Values estimated by a neural network for real and hypothetical materials (not calculations).

## SiC0.37 glass (density 2.414 g/cm³)
ML-r2SCAN+rVV10 results
remark: a learned potential made the glass
formation energy: 0.28 eV/atom

## amorphous Zr72Ti19La9 oxynitride with 11% N
ML-r2SCAN+rVV10 results
remark: a learned potential made the glass
formation energy: -3.40 eV/atom